ML estimates for real and hypothetical materials (not first-principles results)

In$_{0.1875}$Al$_{0.375}$Ga$_{0.4375}$Sb/AlSb, (110) orientation, at the in-plane lattice constant of GaSb / ML-HSE06 + spin-orbit coupling (remark: this method failed a lab check) / conduction band step from the first layer to the second layer: 0.15 eV
InAs$_{1-x}$P$_x$ (x = 0.5)/In$_{0.4375}$Al$_{0.375}$Ga$_{0.1875}$As, (110) orientation, at the in-plane lattice constant of In$_{0.75}$Ga$_{0.25}$P / ML-HSE06 + spin-orbit coupling (remark: this method failed a lab check) / conduction band step from the first layer to the second layer: 0.32 eV
In$_{0.5}$Al$_{0.125}$Ga$_{0.375}$As/GaAs$_{1-x}$Sb$_x$ (x = 0.375), (001) orientation, at the in-plane lattice constant of InP / ML-HSE06 + spin-orbit coupling (remark: this method failed a lab check) / conduction band step from the first layer to the second layer: 0.23 eV
InAs$_{1-x}$P$_x$ (x = 0.375)/GaAs$_{1-x}$Sb$_x$ (x = 0.0625), (001) orientation, at the in-plane lattice constant of GaAs$_{0.0625}$Sb$_{0.9375}$ / ML-HSE06 + spin-orbit coupling (remark: this method failed a lab check) / conduction band step from the first layer to the second layer: -0.01 eV